These calculated values have been blurred a little, so none is exact.

When Mn_Al or Mn_Ga at the AlN/GaN(0001) interface (2.85 × 10¹⁴ atoms per square centimeter) (remark: a nearly equal site gives another shift) is treated with approximate r2SCAN, the E_seg (relative to bulk GaN) is about 0.00 eV.
The approximate r2SCAN number for the metastable (+/0) donor level above the valence band of Al at the Ge position next to Y at the Ge position (Al_Ge–Y_Ge) in α-quartz GeO2 (remark: Al_Ge–Y_Ge can rearrange into a lower defect) is about -0.83 eV.
Turning to GaAs0.4375P0.5625/Al0.8125Ga0.1875As0.375P0.625 on GaAs(001), the approximate HSE06 + spin-orbit coupling conduction band offset of the second layer with respect to the first layer amounts to -0.56 eV.
Using approximate r2SCAN, we find that the Em in the (0 0 1) plane for Ti_i migration in ordered zinc-blende InGaAs2 (charge state +2, unpaired electrons: 2) is about 0.8 eV.
